Surrogate-model predictions

When the Pm-3m LiTl(111)/P3112 V6C5(0001) interface is calculated with ML-predicted r²SCAN+rVV10, the work of separation is 2.47 J/m².